# Machine-learning estimates for possibly hypothetical materials (not simulated directly)

We ran ML-r2SCAN on MnSc2O4 in Fd-3m and found that its total (electronic + ionic) dielectric constant is 15.1.
We ran ML-r2SCANh on monoclinic Co3YO6 in P2_1/m, #11 and found that its total (electronic + ionic) dielectric constant is 11.7.
We ran ML-r2SCAN on cubic RhKCs2Cl6 in Fm-3m, #225 and found that its total (electronic + ionic) dielectric constant is 5.66.
We ran ML-r2SCANh on tetragonal Zn3CdSi4As8 in P-4, #81 and found that its total (electronic + ionic) dielectric constant is 12.0.